# Learned estimates of DFT results for real and hypothetical materials (not first-principles results)

When amorphous Ti0.9Mg0.1O1.9 on 4H-SiC is calculated with ML-r2SCAN with hybrid band edges (remark: a learned potential made the glass; this method failed a lab check), the conduction-band edge of Ti0.9Mg0.1O1.9 above that of 4H-SiC is -0.39 eV.
When amorphous Zr0.9La0.1O1.95 on 4H-SiC is calculated with ML-r2SCAN with hybrid band edges (remark: a learned potential made the glass; this method failed a lab check), the conduction-band edge of Zr0.9La0.1O1.95 above that of 4H-SiC is 0.30 eV.
We ran ML-r2SCAN with hybrid band edges on the interface between a-Nb0.6Lu0.4O1.5 and SiGe (remark: a learned potential made the glass; this method failed a lab check) and found that its conduction-band edge of Nb0.6Lu0.4O1.5 above that of SiGe is 0.93 eV.
We ran ML-r2SCAN with hybrid band edges on the interface between a-Nb0.5Si0.5O1.37N0.59 and Ge (remark: a learned potential made the glass; this method failed a lab check) and found that its conduction-band edge of Nb0.5Si0.5O1.37N0.59 above that of Ge is 1.36 eV.
When the interface between a-Ge0.8Y0.2O1.9 and Si is calculated with ML-r2SCAN with hybrid band edges (remark: a learned potential made the glass; this method failed a lab check), the conduction-band edge of Ge0.8Y0.2O1.9 above that of Si is 0.61 eV.
When the interface between a-P0.7Al0.3O2.2 and GaSb is calculated with ML-r2SCAN with hybrid band edges (remark: a learned potential made the glass; this method failed a lab check), the conduction-band edge of P0.7Al0.3O2.2 above that of GaSb is 4.05 eV.
We ran ML-r2SCAN with hybrid band edges on the interface between a-Hf0.5Mg0.5O1.09P0.27 and 4H-SiC (remark: a learned potential made the glass; this method failed a lab check) and found that its conduction-band edge of Hf0.5Mg0.5O1.09P0.27 above that of 4H-SiC is 0.41 eV.
When amorphous Mg0.7Ga0.3O1.15 on monolayer MoTe2 is calculated with ML-r2SCAN with hybrid band edges (remark: a learned potential made the glass; this method failed a lab check), the conduction-band edge of Mg0.7Ga0.3O1.15 above that of MoTe2 is 1.66 eV.
When the interface between a-La2O3 and SiGe3 is calculated with ML-r2SCAN with hybrid band edges (remark: a learned potential made the glass; this method failed a lab check), the conduction-band edge of La2O3 above that of SiGe3 is 2.43 eV.
When the interface between a-Hf0.7Si0.3O2 and MoS2 monolayer is calculated with ML-r2SCAN with hybrid band edges (remark: a learned potential made the glass; this method failed a lab check), the conduction-band edge of Hf0.7Si0.3O2 above that of MoS2 is 2.40 eV.
When the interface between a-Al2Zn2O5 and InGaAs2 is calculated with ML-r2SCAN with hybrid band edges (remark: a learned potential made the glass; this method failed a lab check), the conduction-band edge of Al2Zn2O5 above that of InGaAs2 is 1.63 eV.
When the interface between a-La0.7P0.3O1.31N0.33 and GaN is calculated with ML-r2SCAN with hybrid band edges (remark: a learned potential made the glass; this method failed a lab check), the conduction-band edge of La0.7P0.3O1.31N0.33 above that of GaN is 2.07 eV.